Learned estimates of DFT results:

At the ML-r²SCAN level, Nd16 O44 Sb1 Ta7 [P3c1, no. 158] shows an electron-polaron binding energy Eb of 281 meV.

At the ML-r²SCAN level, boron (B) [P6_3/mmc, no. 194] shows a single-crystal elastic constant C33 of 520 GPa.

According to ML-r²SCAN, C2 Ti4 Zr1 [P2_1, no. 4] has a cohesive energy (E_coh) of 6.3 eV/atom.

At the ML-r2SCAN+rVV10 with HSE06 band edges level, S on Br's site in ZrNBr [R-3m] (remark: further charges may be stable) shows an Ec − ε(1+/0) of 2.0 eV.

According to ML-r2SCAN shifted to the HSE06 gap, B2 O6 Sn1 Sr2 [C2/m, no. 12] has a photovoltaic efficiency limit of a 0.5 μm film from direct optical transitions of 0 %.

According to ML-r2SCAN + spin-orbit coupling, Ag1 Cs1 K1 Sb1 [P-3m1, no. 164] has a conduction band spin-splitting energy of 0 meV.

At the ML-r2SCAN+rVV10 level, PNbS4 [P63/mmc] shows a cohesive energy (E_coh) of 4.4 eV/atom.

At the ML-r²SCAN level, Li1 Mo5 Ta6 [Immm, no. 71] shows a single-crystal elastic constant C12 of 148 GPa.

According to ML-r2SCAN shifted to the HSE06 gap, LiY2RuO6 [P21/c] has a 589 nm refractive index of 2.4.

According to ML-r2SCAN+rVV10, VPtTe5 [Cmcm] has a phonon free energy Fph(298 K) of -46 meV/atom.

At the ML-r²SCAN level, Al2 Ga3 In1 [P4/mmm, no. 123] shows a single-crystal elastic constant C11 of 79 GPa.

At the ML-r2SCAN + spin-orbit coupling level, Cs1 H3 K1 Rb1 [Pmn2_1, no. 31] shows a spin-splitting parameter α of the valence band of 0.084 eV Å.